# Values estimated by a neural network for materials that may not exist

Fe5Au2B(01-14) surface (P-3m1) by ML-r²SCAN -> work function 4.65 eV
LiAl3GeSb2 (Imm2) by ML-r²SCAN -> electronic permittivity by r2SCAN 11.6
monolayer Bi2Se3 on ZrC(100) by ML-r2SCAN+rVV10 with HSE06 band edges (remark: this method failed a lab check) -> electron barrier -0.85 eV
Si3Sn2B7PdPt12(12-31) surface (P-6) by ML-RPBE -> adsorption energy of CO by RPBE -0.90 eV